ML estimates for possibly hypothetical materials.

1. Ba2 Ge4 Mo2 O13 (C2/c): ML-r²SCAN density 5.32 g/cm³